Surrogate-model predictions

With ML-estimated r2SCAN+rVV10, we obtain for a BP(100)/ScNiBi(110) stack a work of separation per unit area of 2.31 J/m2.
With ML-estimated r2SCAN+rVV10, we obtain for P63/mmc Zr(0001) on C2221 Y3TaO7(110) (remark: this method failed a lab check: work of separation) a work of separation per unit area of 2.32 J/m2.
Calculations on a V<sub>3</sub>Si(100)/MgO(100) stack with ML-estimated r2SCAN+rVV10 (remark: this method failed a lab check: work of separation) yield a work of separation per unit area of 1.2 J/m2.
Calculations on an YSi(010)/As<sub>2</sub>Te<sub>3</sub>(001) stack with ML-estimated r2SCAN+rVV10 (remark: this method failed a lab check: work of separation) yield a work of separation per unit area of 1.92 J/m2.